At the ML-DD-RSH-CAM level, Sb substituting for Ge in GeSiS4 (I-4, tetragonal) (remark: further charges may be stable) shows a transition level above valence band (+1/0) of 2.38 eV.

According to ML-r2SCAN with HSE06 band edges, O substituting for F in SrClF (P4/nmm, tetragonal) (remark: further charges may be stable) has a transition level above valence band (+1/0) of 1.79 eV.

According to ML-HSE, Si substituting for B in Ba2Ca(BO3)2 (C2/m, monoclinic) (remark: further charges may be stable) has a transition level above valence band (+1/0) of 3.65 eV.

At the ML-r2SCAN with HSE06 band edges level, B on O's site in Sr3Al3V3SnO12 (P-1) (remark: further charges may be stable) shows a transition level above valence band (+1/0) of 0.49 eV.

According to ML-r2SCAN with HSE06 band edges, an O-on-Si antisite defect in Li4SiO4 (Cmcm, orthorhombic) (remark: further charges may be stable) has a transition level above valence band (+1/0) of 1.91 eV.

According to ML-HSE, Fe substituting for Ni in SrNi4SnO8 (Pnma, orthorhombic) (remark: further charges may be stable) has a transition level above valence band (+1/0) of 0.99 eV.

According to ML-HSE, W on Nb's site in LaNbO4 (I41/a) (remark: further charges may be stable) has a transition level above valence band (+1/0) of 4.36 eV.

At the ML-r2SCAN+rVV10 with HSE06 band edges level, Tb substituting for Rb in Rb2PtCl6 (Fm-3m, cubic) (remark: further charges may be stable; 4f levels left out) shows a transition level above valence band (+1/0) of 1.97 eV.

According to ML-HSE, Si substituting for Se in Na2PtSe2 (Cmc21, orthorhombic) (remark: further charges may be stable) has a transition level above valence band (+1/0) of 0.34 eV.

At the ML-r2SCAN with HSE06 band edges level, Zn on Na's site in NaAg3Hg2Ge2S8 (P-4) (remark: further charges may be stable) shows a transition level above valence band (+1/0) of 1.61 eV.

At the ML-HSE level, interstitial Se in Zn3BeSe4 (P-43m, cubic) (remark: further charges may be stable) shows a transition level above valence band (+1/0) of 0.46 eV.

According to ML-r2SCAN with HSE06 band edges, Si substituting for Al in GaAlO3 (R32, rhombohedral) (remark: further charges may be stable) has a transition level above valence band (+1/0) of 6.01 eV.

According to ML-HSE, Fe on Y's site in BaY2O4 (Pnma) (remark: further charges may be stable) has a transition level above valence band (+1/0) of 0.77 eV.

According to ML-HSE, Ni on Al's site in Al2Si4S11 (R-3c) (remark: further charges may be stable) has a transition level above valence band (+1/0) of 0.03 eV.

At the ML-HSE level, In substituting for Sn in CaSnF6 (R-3, rhombohedral) (remark: further charges may be stable) shows a transition level above valence band (+1/0) of 1.03 eV.

According to ML-r2SCAN with HSE06 band edges, F substituting for S in Sc2SeS2 (Immm, orthorhombic) (remark: further charges may be stable) has a transition level above valence band (+1/0) of 2.11 eV.